Machine-learning estimates, not calculations

According to surrogate r2SCAN+rVV10, Ti$_5$Se$_4$(110) on a TaNi$_3$(100) substrate has a work of separation of 2.25 J/m².
According to surrogate r2SCAN+rVV10, Mo$_2$B(101) on an Er(0001) substrate has a work of separation of 3.78 J/m².
At the surrogate r2SCAN+rVV10 level, ScRh$_3$(111) on a TaIr$_3$(100) substrate shows a work of separation of 5.31 J/m².
At the surrogate r2SCAN+rVV10 level, TaO$_2$(110) on a Nd(0001) substrate shows a work of separation of 2.41 J/m².
According to surrogate r2SCAN+rVV10, SrMoO$_4$(101) on a Bi$_2$O$_2$Se(112) substrate has a work of separation of 0.74 J/m².
According to surrogate r2SCAN+rVV10, P6/mmm TiB2(0001) on P63/mmc Re(0001) has a work of separation of 5.73 J/m².
According to surrogate r2SCAN+rVV10, I4/mmm WSi2(101) on P6/mmm ZrB2(0001) has a work of separation of 4.53 J/m².
According to surrogate r2SCAN+rVV10, NiS(02$\bar{2}$1) on a TiSe(10$\bar{1}$0) substrate has a work of separation of 1.52 J/m².
At the surrogate r2SCAN+rVV10 level, LaOF(101) on an AlP(110) substrate shows a work of separation of 1.15 J/m².
At the surrogate r2SCAN+rVV10 level, SnO$_2$(100) on a LaOF(100) substrate shows a work of separation of 0.84 J/m².
At the surrogate r2SCAN+rVV10 level, Sr$_3$SnO(110) on a Fe$_3$Al$_2$Si$_4$(010) substrate shows a work of separation of 1.39 J/m².
According to surrogate r2SCAN+rVV10, Na(110) on a Ti$_8$Se$_3$(001) substrate has a work of separation of 0.97 J/m².
At the surrogate r2SCAN+rVV10 level, TaAs(103) on a Rb$_2$O(111) substrate (remark: this method failed a lab check: work of separation) shows a work of separation of 0.52 J/m².
According to surrogate r2SCAN+rVV10, CuTe(001) on a LaNi$_2$(111) substrate has a work of separation of 1.6 J/m².
At the surrogate r2SCAN+rVV10 level, IrO$_2$(100) on a ScPt(110) substrate shows a work of separation of 4.8 J/m².
At the surrogate r2SCAN+rVV10 level, Pm-3m ScPt3(111) on P-3m1 SrMg2Sb2(0001) (remark: this method failed a lab check: work of separation) shows a work of separation of 1.84 J/m².
According to surrogate r2SCAN+rVV10, Ta$_2$Te$_3$(20$\bar{1}$) on a TiRu(100) substrate has a work of separation of 1.85 J/m².
At the surrogate r2SCAN+rVV10 level, P4/nmm CuMnAs(100) on P63mc ZnS(10-10) [4H polytype] (remark: this method failed a lab check: work of separation) shows a work of separation of 1.16 J/m².
At the surrogate r2SCAN+rVV10 level, ZnGa$_2$S$_4$(100) on a RbSmO$_2$(10$\bar{1}$4) substrate shows a work of separation of 0.57 J/m².
At the surrogate r2SCAN+rVV10 level, Pt$_2$Ge$_3$(100) on a FeCo(110) substrate shows a work of separation of 3.35 J/m².
According to surrogate r2SCAN+rVV10, BiTi$_8$O$_7$(010) on a CaAg(111) substrate has a work of separation of 1.49 J/m².
At the surrogate r2SCAN+rVV10 level, SrPd$_5$(10$\bar{1}$0) on an AuSn(10$\bar{1}$0) substrate shows a work of separation of 3.25 J/m².
At the surrogate r2SCAN+rVV10 level, Mo$_3$Si(100) on a ZrSi$_2$(010) substrate shows a work of separation of 4.14 J/m².
At the surrogate r2SCAN+rVV10 level, SrGa$_4$(103) on a SrWO$_4$(101) substrate (remark: this method failed a lab check: work of separation) shows a work of separation of 0.63 J/m².